Output of a DFT surrogate for real and hypothetical materials:

According to ML-HSE06+D3, RuTeBi (R3m, No. 160) (remark: without LO-TO splitting) has a highest-frequency Γ mode without LO–TO splitting of 239 1/cm.
At the ML-r2SCAN level, MoUO5 (I4122, No. 98) (remark: without LO-TO splitting) shows a highest-frequency Γ mode without LO–TO splitting of 830 1/cm.
According to ML-PBE0, Sr3CuPtO6 (C2/c, No. 15) (remark: without LO-TO splitting) has a highest-frequency Γ mode without LO–TO splitting of 619 1/cm.
At the ML-r²SCAN+rVV10 level, Mo3Se4O2 (Cc, No. 9) (remark: without LO-TO splitting) shows a highest-frequency Γ mode without LO–TO splitting of 612 1/cm.